ML estimates for possibly hypothetical materials

ML-r²SCAN run on amorphous Si65Ge22Al13 oxide (remark: a learned potential made the glass) finished: static relative permittivity = 4.45
ML-r²SCAN run on glassy (SrO)₀.₄(SiO₂)₀.₃₈₈(Nb₂O₅)₀.₁₀₉(B₂O₃)₀.₁₀₃ (remark: a learned potential made the glass) finished: static relative permittivity = 9.6
ML-r²SCAN run on amorphous Al91Ni9 oxide (remark: a learned potential made the glass) finished: static relative permittivity = 8.8
ML-r²SCAN run on 53.1La2O3–23.9P2O5–23SiO2 glass (mol%) (remark: a learned potential made the glass) finished: static relative permittivity = 15.8
ML-r²SCAN run on glassy (SiO₂)₀.₂₉₉(La₂O₃)₀.₁₄₉(MgO)₀.₂₇₆(ZrO₂)₀.₂₇₆ (remark: a learned potential made the glass) finished: static relative permittivity = 15.8
ML-r²SCAN run on glassy Al₂₇O₅₄H₁₉ (2.224 g/cc) (remark: a learned potential made the glass) finished: static relative permittivity = 7.6
ML-r²SCAN run on glassy Al₅Si₇₁H₂₄ (1.978 g/cc) (remark: a learned potential made the glass) finished: static relative permittivity = 12.2
ML-r²SCAN run on glassy Ge₆₈Si₅Se₂₇ (remark: a learned potential made the glass) finished: static relative permittivity = 20.6
ML-r²SCAN run on amorphous La89Ba11 oxynitride with 41% N (remark: a learned potential made the glass) finished: static relative permittivity = 26.7
ML-r²SCAN run on glassy Ge₅₃Sb₆Te₁₈Se₂₃ (remark: a learned potential made the glass) finished: static relative permittivity = 26.2
ML-r²SCAN run on amorphous Te11Ge9Se80 (remark: a learned potential made the glass) finished: static relative permittivity = 10.6
ML-r²SCAN run on glassy W₃₄Si₅₆H₁₀ (2.221 g/cc) (remark: a learned potential made the glass) finished: static relative permittivity = 17.0
ML-r²SCAN run on glassy Ni₄₀Ca₂₆Si₂₄O₁₀ (2.638 g/cc) (remark: a learned potential made the glass) finished: static relative permittivity = 15.0
ML-r²SCAN run on glassy (SiO₂)₀.₉₂₅(B₂O₃)₀.₀₄₈(La₂O₃)₀.₀₂₇ (remark: a learned potential made the glass) finished: static relative permittivity = 4.39
ML-r²SCAN run on amorphous As56Ta44 (remark: a learned potential made the glass) finished: static relative permittivity = 18.9
ML-r²SCAN run on glassy (Al₂O₃)₀.₄₃₉(SrO)₀.₅₆₁ (remark: a learned potential made the glass) finished: static relative permittivity = 10.1
ML-r²SCAN run on glassy Al₀.₆₈Pb₀.₃₂O₀.₆₈₄N₀.₄₃₇ (remark: a learned potential made the glass) finished: static relative permittivity = 14.2
ML-r²SCAN run on glassy (CaO)₀.₈₁(SiO₂)₀.₁₉ (remark: a learned potential made the glass) finished: static relative permittivity = 12.2
ML-r²SCAN run on glassy Ge₉Si₁₉As₁₈Te₅₄ (remark: a learned potential made the glass) finished: static relative permittivity = 15.1
ML-r²SCAN run on amorphous Ba57Sn24Zr12Ga7 oxide (remark: a learned potential made the glass) finished: static relative permittivity = 15.1
ML-r²SCAN run on glassy (TiO₂)₀.₇₅₈(Ta₂O₅)₀.₂₄₂ (remark: a learned potential made the glass) finished: static relative permittivity = 25.3
ML-r²SCAN run on glassy Hf₀.₉₁Al₀.₀₉O₀.₈₀₁N₀.₇₆₉ (remark: a learned potential made the glass) finished: static relative permittivity = 23.8
ML-r²SCAN run on amorphous Ge39Sb29Se32 (remark: a learned potential made the glass) finished: static relative permittivity = 27.4
ML-r²SCAN run on glassy Si₀.₉P₀.₁O₁.₁₇₉N₀.₅₈₁ (remark: a learned potential made the glass) finished: static relative permittivity = 5.23